Surrogate-model predictions

## 4H-silicon carbide, pair made of a native C interstitial and W at the Si position (C_i–W_Si)
estimated HSE06 results
remark: shallow levels aren't counted
(1+/2+) double donor level above the valence band: 0.76 eV

## HfO2 in Pca21, Si on Hf's site next to interstitial Hf
ML-HSE06 results
complex binding energy for Si_Hf′′ + Hf_i′ ⇌ (Si_Hf-Hf_i)′′′ (> 0 is attractive): 1.88 eV